{"compound": "Zr3Cu8NiSn4", "space_group": "P3m1", "method": "ML-r2SCAN", "bulk resistivity times mean free path along the axis where the product is largest [×10⁻¹⁶ Ω m²]": 43.9}